{"compound": "LaSc3", "space_group": "Cmcm", "method": "ML-DFT-r2SCAN", "imaginary part of the dielectric constant due to interband transitions at 2 eV": 21.7}
{"compound": "VSn2Al", "space_group": "P6/mmm", "method": "ML-DFT-r2SCAN", "imaginary part of the dielectric constant due to interband transitions at 2 eV": 26.2}
{"compound": "Ca10ScAl4CuNi", "space_group": "Pmma", "method": "ML-DFT-r2SCAN", "imaginary part of the dielectric constant due to interband transitions at 2 eV": 13.6}
{"compound": "La2CoNi6", "space_group": "P63/mcm", "method": "ML-DFT-r2SCAN", "imaginary part of the dielectric constant due to interband transitions at 2 eV": 25.0}
{"compound": "Ba2Y2Rh3", "space_group": "P6/mmm", "method": "ML-DFT-r2SCAN", "imaginary part of the dielectric constant due to interband transitions at 2 eV": 16.0}
{"compound": "Y3Ir2Ga7", "space_group": "Cmmm", "method": "ML-DFT-r2SCAN", "imaginary part of the dielectric constant due to interband transitions at 2 eV": 17.1}
{"compound": "La24Cu16Pd21N3", "space_group": "Cmmm", "method": "ML-DFT-r2SCAN", "imaginary part of the dielectric constant due to interband transitions at 2 eV": 14.2}
{"compound": "Sc4OS3", "space_group": "Cmmm", "method": "ML-DFT-r2SCAN", "imaginary part of the dielectric constant due to interband transitions at 2 eV": 8.2}
{"compound": "SrNi10P6", "space_group": "Pnma", "method": "ML-DFT-r2SCAN", "imaginary part of the dielectric constant due to interband transitions at 2 eV": 16.6}
{"compound": "Y6Co2P", "space_group": "Immm", "method": "ML-DFT-r2SCAN", "imaginary part of the dielectric constant due to interband transitions at 2 eV": 19.1}
{"compound": "Al6In2NiBiPt2", "space_group": "P63/mmc", "method": "ML-DFT-r2SCAN", "imaginary part of the dielectric constant due to interband transitions at 2 eV": 21.7}
{"compound": "Y5RuRh2", "space_group": "Pbam", "method": "ML-DFT-r2SCAN", "imaginary part of the dielectric constant due to interband transitions at 2 eV": 19.7}
{"compound": "RhPtCuSn", "space_group": "Cmcm", "method": "ML-DFT-r2SCAN", "imaginary part of the dielectric constant due to interband transitions at 2 eV": 16.9}
{"compound": "Rh2Co2Al", "space_group": "P4/mbm", "method": "ML-DFT-r2SCAN", "imaginary part of the dielectric constant due to interband transitions at 2 eV": 27.5}
{"compound": "Y4Zn6Ga8SnGe", "space_group": "C2/m", "method": "ML-DFT-r2SCAN", "imaginary part of the dielectric constant due to interband transitions at 2 eV": 29.8}
{"compound": "LaScGaFe3Ge3", "space_group": "Pnma", "method": "ML-DFT-r2SCAN", "imaginary part of the dielectric constant due to interband transitions at 2 eV": 18.3}